Estimates for ideal, clean interfaces

{"compound": "V2GaC(0001) (P63/mmc) on Na3P(10-10) (P63/mmc)", "method": "ML-predicted r²SCAN+rVV10", "remark": "this method failed a lab check: work of separation", "work of interfacial separation [J/m^2]": 0.9}
{"compound": "AlN(10−10) (wurtzite type)/Ca(111) interface", "method": "ML-predicted r²SCAN+rVV10", "remark": "this method failed its lab check", "work of separation (WoS) [J/m^2]": 1.76}
{"compound": "TaN(10-10) (P-6m2) on HfC(100) (Fm-3m)", "method": "ML-predicted r²SCAN+rVV10", "work of interfacial separation [J/m^2]": 1.27}
{"compound": "NiAs(10-10) (P63/mmc) on CaPtO3(110) (Cmcm)", "method": "ML-predicted r²SCAN+rVV10", "remark": "this method failed a lab check: work of separation", "work of interfacial separation [J/m^2]": 2.21}